Compound & Space group & System & Method & Remark & Result \\
\hline
potassium niobate (010)/yttrium dititanate (110) heterointerface & - & - & ML-r²SCAN+rVV10 with HSE06 band edges & - & VBM of KNbO$_3$ relative to Y$_2$Ti$_2$O$_7$ -0.12 eV \\
tetragonal BiMnMg$_{14}$O$_{16}$ & P4/mmm & - & ML-r²SCAN+U & - & electron effective mass m* 0.40 m_e \\
lanthanum zirconate pyrochlore & - & Mg at the La position, in the growth regime where the defect forms most readily & ML-r²SCAN with HSE06 band edges & further charges may be stable & defect formation energy with E$_F$ halfway between the VBM and CBM 0.33 eV \\
monoclinic KCs$_2$P$_3$H$_6$O$_9$ (010) & P2$_1$/c & - & ML-DFT (r2SCAN) & - & surface energy per unit area 0.21 J m-2 \\
rhombohedral AgNi$_8$Y$_3$ (01$\bar{1}$2) & R3m & - & ML-DFT (PBEsol) & - & vacuum work function 3.78 eV \\
hexagonal RuNiTi & P6$_3$mc & - & ML-DFT (r2SCAN) & - & elastic shear modulus 81 GPa \\
Au4Zn & Immm & - & ML-DFT (r2SCAN) & - & ω$_p$ 8.04 eV \\
zirconium diselenide monolayer/rhenium(10$\bar{1}$0) interface & - & - & ML-r²SCAN+rVV10 & - & unrelaxed separation energy per unit area 1.93 J m-2 \\
monoclinic Dy$_2$V$_4$C$_5$ & C2/m & - & ML-DFT (PBEsol) & - & K$_0$ 192 GPa \\
tetragonal SnBeAg$_2$Se$_4$ & I$\bar{4}$2m & N at the Se position & ML-r²SCAN+rVV10 with HSE06 band edges & further charges may be stable & (0/-) CTL above the VBM 0.18 eV \\
CaSiN2 & Pbca & - & ML-DFT (r2SCAN) & without LO-TO splitting & maximum zone-center phonon frequency (no LO-TO splitting) 1036 cm^-1 \\
amorphous Ge29Ga7S57Se7 & - & - & ML-r²SCAN+D3 & a learned potential made the glass & predicted energy gap excluding band tails 2.13 eV \\